These calculated values have been blurred a little, so none is exact

At the approximate HSE06 level, Pt_int in charge state 0 in GaSb (space group F-43m) (zinc-blende) shows a long-range migration barrier (in all three dimensions) of 0.32 eV.

According to approximate r2SCAN, Ru interstitial with charge +4 in TiO2 (space group I41/amd) (anatase, unpaired electrons: 2) has a migration barrier (in all three dimensions) of 1.69 eV.

According to approximate HSE06, the Mo interstitial [+3] in Al2O3 (corundum, unpaired electrons: 3) (remark: 1 of the search's elastic bands or relaxations gave no result, which could hide a lower path) has a migration barrier (along [0 0 1]) of 3.72 eV.

According to approximate r2SCAN, the +2 state of interstitially diffusing Pt in HfZrO4 (ordered ferroelectric) has a migration barrier (along [1 0 0]) of 2.68 eV.

At the approximate r2SCAN level, the +2 state of the interstitial W atom in wurtzite AlN (unpaired electrons: 2) shows a hopping barrier for long-range diffusion (within the (0 0 1) plane) of 1.79 eV.

At the approximate r2SCAN level, As in interstitial configuration with charge +3 in Ga2O3 (space group C2/m) (β-phase) shows a rate-limiting migration barrier (along [0 1 0]) of 0.62 eV.

At the approximate r2SCAN level, Pt atom at an interstitial site in charge state 0 in LiTaO3 (rhombohedral) shows a migration barrier (along [2 1 1]) of 0.53 eV.

According to approximate r2SCAN, Zn on interstitial sites, q = +2 in rock-salt MgO has a migration enthalpy (in all three dimensions) of 1.15 eV.

According to approximate HSE06, interstitial Be atoms with charge +2 in ZnTe (zinc-blende) has a hopping barrier for long-range diffusion (in all three dimensions) of 1.21 eV.

According to approximate HSE06, Ga on interstitial sites, q = +3 in quartz-type GeO2 has a hopping barrier for long-range diffusion (along [0 0 1]) of 0.15 eV.

At the approximate r2SCAN level, Zn hopping via vacancies in Ti (space group P63/mmc) (hcp, on Ti's site, paired with a vacancy of Ti) shows a long-range migration barrier (within the (0 0 1) plane) of 0.83 eV.

At the approximate r2SCAN level, interstitial Mn atoms in charge state +2 in zinc-blende CdTe (unpaired electrons: 5) (remark: The lowest form's or the saddle's largest moves, in the smaller cell and then in HSE06, add up to over 0.8 Å, so HSE06's value is less sure) shows a migration barrier (in all three dimensions) of 0.53 eV.

According to approximate HSE06, Al(i)^+3 in InGaAs2 (space group P-4m2) (ordered zinc-blende) has a kinetic barrier to long-range diffusion (within the (0 0 1) plane) of 1.3 eV.

According to approximate r2SCAN, H_int in charge state -1 in monoclinic HfO2 (remark: The r2SCAN search in the smaller supercell gave a path whose top lies 0.5 eV above this path's highest saddle in that same cell) has an energy barrier for diffusion (excluding formation) (within the (1 0 0) plane) of 1.5 eV.

According to approximate r2SCAN, interstitial La diffusion in InGaZnO4 (space group P2/m) (ordered crystalline, charge +3) (remark: In r2SCAN another form that isn't compact lies up to 0.5 eV below the one that the barrier counts from) has a long-range migration barrier (along [0 1 0]) of 2 eV.

According to approximate HSE06, the interstitial K atom in charge state +1 in wurtzite ZnO has a long-range migration barrier (within the (0 0 1) plane) of 0.12 eV.

At the approximate r2SCAN level, vacancy-assisted Pt on Nb sites (with V_Nb) in Nb (bcc) shows an energy barrier for diffusion (excluding formation) (in all three dimensions) of 1.81 eV.

According to approximate r2SCAN, vacancy-assisted La on Y sites (with V_Y) [-3] in YOF (rhombohedral) has an activation energy for migration (within the (0 0 1) plane) of 3.22 eV.

At the approximate r2SCAN level, Ti migration by the interstitial mechanism in GaN (space group P63mc) (wurtzite, charge +2, unpaired electrons: 2) (remark: If the spin changes on the way, to 0 unpaired electrons, the barrier in r2SCAN could be as low as 1.26 eV; If the spin changes on the way, to 0 unpaired electrons, the barrier in HSE06 could be as low as 1.52 eV) shows a rate-limiting migration barrier (within the (0 0 1) plane) of 1.54 eV.

At the approximate r2SCAN level, interstitial Mo diffusion in BN (space group P63/mmc) (hexagonal, charge +2, unpaired electrons: 2) shows a hopping barrier for long-range diffusion (within the (0 0 1) plane) of 1.98 eV.

According to approximate HSE06, Ru(i) in charge state +4 in SrTiO3 (tetragonal, unpaired electrons: 2) (remark: The search reached its limit of time before it had tried every likely hop, so a lower path is likelier than usual; The test that the top is a first-order saddle didn't settle) has an energy barrier for diffusion (excluding formation) (in all three dimensions) of 0.64 eV.

According to approximate r2SCAN, the +3 state of interstitially diffusing Al in InP (zinc-blende) has a migration barrier (in all three dimensions) of 1.05 eV.

At the approximate r2SCAN level, interstitially diffusing Be [+2] in 4H-SiC shows a kinetic barrier to long-range diffusion (within the (0 0 1) plane) of 2.31 eV.

At the approximate r2SCAN level, Be on La moving with a neighbouring V_La, q = -4 in La2O3 (hexagonal) (remark: The guest and the vacancy have formal charges of one sign, so they may repel, and be kept together only by the definition) shows an activation energy for migration (within the (0 0 1) plane) of 0.63 eV.